ML estimates for real and hypothetical materials.

We ran ML-HSE06 on a La dopant on a Ba site in BaTe [Fm-3m, #225] (remark: further charges may be stable) and found that its charge-state transition level (+1/0) referenced to the VBM is 2.32 eV.
We ran ML-r²SCAN with HSE06 band edges on a Sr dopant on an Ag site in Ag3PS3 [C2/c, #15] (remark: further charges may be stable) and found that its charge-state transition level (+1/0) referenced to the VBM is 1.86 eV.
We ran ML-DD-RSH-CAM on a Zr dopant on an Y site in Y3LuO6 [C2, #5] (remark: further charges may be stable) and found that its charge-state transition level (+1/0) referenced to the VBM is 6.14 eV.
When interstitial S in Ba3GdTiS6 [R-3c] is calculated with ML-HSE06 (remark: further charges may be stable), the charge-state transition level (+1/0) referenced to the VBM is 0.21 eV.
When a Li dopant on a Be site in BeHgSe2 [I-42d, #122] is calculated with ML-HSE06 (remark: further charges may be stable), the charge-state transition level (+1/0) referenced to the VBM is 0.10 eV.
We ran ML-r²SCAN with HSE06 band edges on H in an interstitial position in WZnO3F2 [Cmcm, #63] (remark: further charges may be stable) and found that its charge-state transition level (+1/0) referenced to the VBM is 4.10 eV.
When a F dopant on an O site in GeSe2O6 [Pa-3, #205] is calculated with ML-DD-RSH-CAM (remark: further charges may be stable), the charge-state transition level (+1/0) referenced to the VBM is 3.77 eV.
When an Ag dopant on a Cd site in BeCd3S4 [P-43m, #215] is calculated with ML-r²SCAN with HSE06 band edges (remark: further charges may be stable), the charge-state transition level (+1/0) referenced to the VBM is 0.35 eV.
We ran ML-HSE06 on antisite Ag on the Li sublattice in VAg2LiS4 [I-4, #82] (remark: further charges may be stable) and found that its charge-state transition level (+1/0) referenced to the VBM is 0.09 eV.
We ran ML-DD-RSH-CAM on a Se vacancy defect in NaK2SbSe4 [I-42m, #121] (remark: further charges may be stable) and found that its charge-state transition level (+1/0) referenced to the VBM is 1.07 eV.
We ran ML-HSE06 on a Ba dopant on an Al site in Al3PS3 [Pmn21, #31] (remark: further charges may be stable) and found that its charge-state transition level (+1/0) referenced to the VBM is 0.60 eV.
We ran ML-r²SCAN+rVV10 with HSE06 band edges on a native Te interstitial in Be4SrTe5 [R-3, #148] (remark: further charges may be stable) and found that its charge-state transition level (+1/0) referenced to the VBM is 0.34 eV.
We ran ML-HSE06 on a P dopant on a N site in rocksalt AlN (remark: further charges may be stable) and found that its charge-state transition level (+1/0) referenced to the VBM is 0.69 eV.
When a Pt dopant on a Cu site in CuC2N3 [Cmcm, #63] is calculated with ML-HSE06 (remark: further charges may be stable), the charge-state transition level (+1/0) referenced to the VBM is 1.08 eV.
When a Ge dopant on a Si site in NaSi [C2/c, #15] is calculated with ML-HSE06 (remark: further charges may be stable), the charge-state transition level (+1/0) referenced to the VBM is 0.01 eV.
When a native O interstitial in AlBr3O9 [P63, #173] is calculated with ML-HSE06 (remark: further charges may be stable), the charge-state transition level (+1/0) referenced to the VBM is 1.72 eV.